Properties predicted by machine learning for materials that may not exist

- NiLi2N (P6/mmm): ML-DFT (r2SCAN) reflectance (dip in reflectance) 31.9 %
- Cu2TiTe (P63/mmc): ML-DFT (r2SCAN) reflectance (dip in reflectance) 42.0 %